Approximate values: calculated results with some random noise added.

The strongest segregation energy obtained with approximate DFT (r2SCAN) for Pb in Ni at 900 K is -1.15 eV.
The strongest segregation energy that approximate DFT (r2SCAN) assigns to nitrogen in tantalum at 600 K is about -0.4 eV.
We consider Br in Ti at 750 K, for which the approximate DFT (r2SCAN) strongest segregation energy is about -1.19 eV.
If approximate DFT (r2SCAN) is used for manganese in gold at 750 K, the resulting strongest segregation energy is about -0.1 eV.
For bismuth in silver at 500 K, the strongest segregation energy at the approximate DFT (r2SCAN) level of theory is -0.7 eV.
In the approximate DFT (r2SCAN) description of magnesium in aluminum at 850 K, the strongest segregation energy is -0.5 eV.
The approximate DFT (r2SCAN) data give the strongest segregation energy for I solute in hcp Co at 700 K as -0.46 eV.
Density functional theory with approximate DFT (r2SCAN) puts the strongest segregation energy for strontium in silver at 800 K at about -1.18 eV.
For a system consisting of vanadium in titanium at 600 K, the approximate DFT (r2SCAN) strongest segregation energy is about -0.63 eV.
Approximate DFT (r2SCAN) strongest segregation energy for copper in ruthenium at 700 K: -0.70 eV.
For nickel in ruthenium at 700 K, approximate DFT (r2SCAN) gives the strongest segregation energy as about -0.84 eV.
If you need the strongest segregation energy for Ca in Mo at 550 K, approximate DFT (r2SCAN) gives -1.7 eV.
What does approximate DFT (r2SCAN) give for the strongest segregation energy of Os in Ir at 400 K? -0.26 eV.
What does approximate DFT (r2SCAN) give for the strongest segregation energy of manganese in titanium at 400 K? about -0.12 eV.
The approximate DFT (r2SCAN) functional places the strongest segregation energy for tantalum in copper at 500 K at about -0.91 eV.
If approximate DFT (r2SCAN) is used for Sn in Ni at 400 K, the resulting strongest segregation energy is -0.84 eV.
